ML-r2SCAN with HSE06 band edges gives O vacancy in AlSnO3 (space group P-31m) (in the growth that favours it most) (remark: further charges may be stable) a defect formation energy at mid-gap of 1.88 eV. ML-r2SCAN with HSE06 band edges predicts that Ta vacancy in Ba2GdTaO6 (space group Pm) (in the growth that favours it most) (remark: further charges may be stable) has a defect formation energy at mid-gap of 3.08 eV. ML-r2SCAN with HSE06 band edges gives an Y atom occupying a Sn lattice site in ordered inverse spinel dizinc stannate (space group P4$_1$22) (under the most favorable growth conditions for the defect) (remark: further charges may be stable) a defect formation energy at mid-gap of 2.00 eV. ML-r2SCAN with HSE06 band edges gives a Nb-on-Sn antisite in Nb$_4$SnSr$_6$O$_{18}$ (space group R$\bar{3}$m) (under the most favorable growth conditions for the defect) (remark: further charges may be stable) a defect formation energy at mid-gap of -0.45 eV. ML-r2SCAN with HSE06 band edges predicts that an Y interstitial in Y$_4$BaO$_7$ (space group Pmn2$_1$) (under the most favorable growth conditions for the defect) (remark: further charges may be stable) has a defect formation energy at mid-gap of -0.69 eV. ML-r2SCAN+rVV10 with HSE06 band edges gives a Se atom occupying a Sb lattice site in GeSb$_4$S$_7$ (space group P2$_1$/m) (under the most favorable growth conditions for the defect) (remark: further charges may be stable) a defect formation energy at mid-gap of 1.07 eV. an ML model of the study of a defect (r2SCAN+rVV10, against HSE06's band edges) predicts that a Sn atom occupying an In lattice site in ordered InSb$_{0.5}$P$_{0.5}$ (space group I$\bar{4}$2d) (remark: further charges may be stable) has a defect formation energy (DFE) with E$_F$ at the center of the band gap, under defect-favoring growth conditions of 0.10 eV. ML-r2SCAN with HSE06 band edges gives a Eu atom occupying a Ca lattice site in Zn$_2$CuCa$_2$P$_3$ (space group P6$_3$/mmc) (under the most favorable growth conditions for the defect) (remark: further charges may be stable) a defect formation energy at mid-gap of 0.04 eV. an ML model of the study of a defect (r2SCAN, against HSE06's band edges) gives an interstitial F atom in NbAlSrBaO$_6$ (space group F$\bar{4}$3m) (remark: further charges may be stable) a defect formation energy (DFE) with E$_F$ at the center of the band gap, under defect-favoring growth conditions of 4.00 eV. ML-r2SCAN with HSE06 band edges predicts that a K atom occupying a Sr lattice site in Ga$_4$Y$_2$Sr$_6$O$_{15}$ (space group C2) (under the most favorable growth conditions for the defect) (remark: further charges may be stable) has a defect formation energy at mid-gap of 0.00 eV. ML-r2SCAN with HSE06 band edges predicts that a Si atom occupying an Al lattice site in copper(I) aluminate (CuAlO$_2$) (space group R$\bar{3}$m) (under the most favorable growth conditions for the defect) (remark: further charges may be stable) has a defect formation energy at mid-gap of 2.01 eV. ML-r2SCAN with HSE06 band edges predicts that a C atom occupying an O lattice site in Y$_4$GeO$_8$ (space group Pnma) (under the most favorable growth conditions for the defect) (remark: further charges may be stable) has a defect formation energy at mid-gap of 4.63 eV. ML-r2SCAN+rVV10 with HSE06 band edges predicts that an interstitial Li atom in ordered Mg$_{0.2}$Zn$_{0.8}$Te (space group I$\bar{4}$m2) (under the most favorable growth conditions for the defect) (remark: further charges may be stable) has a defect formation energy at mid-gap of 0.61 eV. an ML model of the study of a defect (r2SCAN+rVV10, against HSE06's band edges) predicts that interstitial Ni in Be4Sb2Te3 (space group I41/amd) (remark: further charges may be stable) has a defect formation energy (DFE) with E$_F$ at the center of the band gap, under defect-favoring growth conditions of 1.81 eV. ML-r2SCAN with HSE06 band edges gives a missing Si atom in AlSi$_2$As (space group I$\bar{4}$2d) (under the most favorable growth conditions for the defect) (remark: further charges may be stable) a defect formation energy at mid-gap of 2.81 eV. ML-r2SCAN with HSE06 band edges gives an Al atom occupying a Mg lattice site in ordered Mg$_{0.5}$Zn$_{0.5}$S (space group Pmc2$_1$) (under the most favorable growth conditions for the defect) (remark: further charges may be stable) a defect formation energy at mid-gap of -0.55 eV. an ML model of the study of a defect (r2SCAN, against HSE06's band edges) gives S on N's site in LiMgN (space group Pnma) (remark: further charges may be stable) a defect formation energy (DFE) with E$_F$ at the center of the band gap, under defect-favoring growth conditions of 1.37 eV. an ML model of the study of a defect (r2SCAN+rVV10, against HSE06's band edges) gives an Al atom occupying a Ge lattice site in germanium(II) sulfide (GeS) (space group Pnma) (remark: further charges may be stable) a defect formation energy (DFE) with E$_F$ at the center of the band gap, under defect-favoring growth conditions of 1.69 eV. ML-r2SCAN with HSE06 band edges gives a S atom occupying a Cl lattice site in MoCeO$_4$Cl (space group C2/m) (under the most favorable growth conditions for the defect) (remark: further charges may be stable) a defect formation energy at mid-gap of 1.60 eV. ML-r2SCAN with HSE06 band edges predicts that an interstitial H atom in Ta$_3$La$_2$O$_8$S$_2$ (space group Pnnm) (under the most favorable growth conditions for the defect) (remark: further charges may be stable) has a defect formation energy at mid-gap of 1.33 eV. ML-r2SCAN+rVV10 with HSE06 band edges predicts that a Sb atom occupying a Se lattice site in La$_{10}$Se$_{19}$ (space group P4$_2$/n) (under the most favorable growth conditions for the defect) (remark: further charges may be stable) has a defect formation energy at mid-gap of 0.76 eV. ML-r2SCAN with HSE06 band edges gives an interstitial H atom in post-aragonite barium carbonate (under the most favorable growth conditions for the defect) (remark: further charges may be stable) a defect formation energy at mid-gap of 1.92 eV. an ML model of the study of a defect (r2SCAN+rVV10, against HSE06's band edges) predicts that As on S's site in Mg2CdSeS2 (space group Cmc21) (remark: further charges may be stable) has a defect formation energy (DFE) with E$_F$ at the center of the band gap, under defect-favoring growth conditions of 1.46 eV. an ML model of the study of a defect (r2SCAN, against HSE06's band edges) gives a Mg atom occupying a Cu lattice site in Cu$_2$GeTeS$_2$ (space group Imm2) (remark: further charges may be stable) a defect formation energy (DFE) with E$_F$ at the center of the band gap, under defect-favoring growth conditions of 0.77 eV. an ML model of the study of a defect (r2SCAN, against HSE06's band edges, with one trapped carrier's self-interaction removed) predicts that a Mg atom occupying a Sc lattice site in IrScO$_3$ (space group R$\bar{3}$) (remark: further charges may be stable) has a defect formation energy (DFE) with E$_F$ at the center of the band gap, under defect-favoring growth conditions of -1.02 eV. ML-r2SCAN with HSE06 band edges gives an Ag atom occupying a Mg lattice site in calcium magnesium diphosphate (CaMgP$_2$O$_7$) (space group P$\bar{1}$) (under the most favorable growth conditions for the defect) (remark: further charges may be stable) a defect formation energy at mid-gap of 0.12 eV. ML-r2SCAN with HSE06 band edges gives a missing Sr atom in distrontium germanide (Sr$_2$Ge) (space group Pnma) (under the most favorable growth conditions for the defect) (remark: further charges may be stable) a defect formation energy at mid-gap of 1.47 eV. ML-r2SCAN with HSE06 band edges predicts that Hf on S's site in HfO(SO4) (space group C2/c) (in the growth that favours it most) (remark: further charges may be stable) has a defect formation energy at mid-gap of 2.86 eV. an ML model of the study of a defect (r2SCAN, against HSE06's band edges) predicts that interstitial H in CdS (space group F-43m) (remark: further charges may be stable) has a defect formation energy (DFE) with E$_F$ at the center of the band gap, under defect-favoring growth conditions of 1.17 eV. ML-r2SCAN with HSE06 band edges predicts that a Cu atom occupying a Ga lattice site in gallium(III) phosphide (GaP) (space group P6$_3$mc) (under the most favorable growth conditions for the defect) (remark: further charges may be stable) has a defect formation energy at mid-gap of 0.71 eV. ML-r2SCAN with HSE06 band edges predicts that a Ni-on-P antisite in NiCr$_2$ZrPO$_8$ (space group P$\bar{1}$) (under the most favorable growth conditions for the defect) (remark: further charges may be stable) has a defect formation energy at mid-gap of 1.90 eV. ML-r2SCAN with HSE06 band edges predicts that Si on Ga's site in GaAl3N4 (space group Pmn21) (in the growth that favours it most) (remark: further charges may be stable) has a defect formation energy at mid-gap of -0.20 eV.